Estimated by a model fitted to DFT

| Crystal | Functional | Remark | Ideal work of separation [J m⁻²] |
|---|---|---|---|
| R-3c LaAlO3(01-12) with a P4/nmm SrTiN2(001) overlayer | ML-r²SCAN+rVV10 | - | 1.12 |
| P-4m2 AlInAs2(100) [zincblende (110)] with a Fm-3m Ir(100) overlayer | ML-r²SCAN+rVV10 | this method failed a lab check: work of separation | 3.58 |
| I-42d CuGaS2(101) with a P6_3/mmc Co(0001) overlayer | ML-r²SCAN+rVV10 | this method failed a lab check: work of separation | 1.91 |
| Im-3m Mo(110) with a P-31c Ti6O(10-10) overlayer | ML-r²SCAN+rVV10 | - | 4.4 |
| I4/mcm Ir3Si(110) with a Pm-3m LaZn(110) overlayer | ML-r²SCAN+rVV10 | - | 4.21 |
| Fm-3m Cu(111) with a Pm-3m YMg(111) overlayer | ML-r²SCAN+rVV10 | - | 2.41 |
| R-3m RbLaSe2(10-14) with a Cmmm Ta5B6(010) overlayer | ML-r²SCAN+rVV10 | this method failed a lab check: work of separation | 1.13 |
| P-3m1 CaZn2As2(10-11) with a Pnnm CuSe2(001) overlayer | ML-r²SCAN+rVV10 | this method failed a lab check: work of separation | 0.66 |
| P-3m1 Li2CeP2(0001) with a P2_1/m Ta2Se3(10-1) overlayer | ML-r²SCAN+rVV10 | this method failed a lab check: work of separation | 0.41 |
| P4/nmm LiOH(001) with a Fm-3m LiI(110) overlayer | ML-r²SCAN+rVV10 | - | 0.27 |
| P-3m1 Sb2Te(0001) with a P6/mmm ScB2(10-11) overlayer | ML-r²SCAN+rVV10 | - | 1.09 |
| Pnnm FeAs2(010) with a Pbca PdS2(001) overlayer | ML-r²SCAN+rVV10 | - | 0.49 |
| P21212 Pd7Se4(110) on P63/mmc Nb2GaC(0001) | ML-r²SCAN+rVV10 | - | 4.19 |
| Pm-3n Mo3Si(111) with a Pnma Pt2Ge3(100) overlayer | ML-r²SCAN+rVV10 | - | 4.14 |
| Cmcm BaPd(111) with a P-6m2 NbN(10-10) overlayer | ML-r²SCAN+rVV10 | - | 1.76 |
| R-3m NaScO2(10-14) with a Pnma Ni3B(001) overlayer | ML-r²SCAN+rVV10 | this method failed a lab check: work of separation | 1.43 |
| P2_12_12_1 BaSiO3(001) with a P-3m1 SrMg2As2(0001) overlayer | ML-r²SCAN+rVV10 | - | 0.81 |
| Fm-3m Ag(111) with a P6_3/mcm Sc5Si3(10-10) overlayer | ML-r²SCAN+rVV10 | - | 2.35 |
| Pm-3m Pd3Sn(111) with a P4/mmm BaNb4O6(001) overlayer | ML-r²SCAN+rVV10 | - | 1.4 |
| R-3m RbErS2(0001) with a Fm-3m Au(110) overlayer | ML-r²SCAN+rVV10 | this method failed a lab check: work of separation | 0.43 |
| Fm-3m Co2FeAl(110) with a Cmcm Hf3AlN(010) overlayer | ML-r²SCAN+rVV10 | - | 4.18 |
| Fm-3m NbC(100) with a Pm-3m ErMg(100) overlayer | ML-r²SCAN+rVV10 | - | 2.52 |
| I4/mmm TiAl3(001) with a Pm-3m NdCd(100) overlayer | ML-r²SCAN+rVV10 | - | 3.1 |
| Fm-3m SrS(100) with a Pa-3 CuS2(100) overlayer | ML-r²SCAN+rVV10 | this method failed a lab check: work of separation | 0.59 |